Calculated results with some random noise added

Crystal & Symmetry & Case & Theory & Remark & Migration barrier (in all three dimensions) [eV] \\
\hline
GaP (gallium phosphide) & F$\bar{4}$3m & migration of the Se$_{P}$–V$_{P}$ pair, zinc-blende, 2+ charge state & approximate r2SCAN & The guest and the vacancy have formal charges of one sign, so they may repel, and be kept together only by the definition; The lowest form's or the saddle's largest moves, in the smaller cell and then in HSE06, add up to over 0.8 Å, so HSE06's value is less sure & 2.69 \\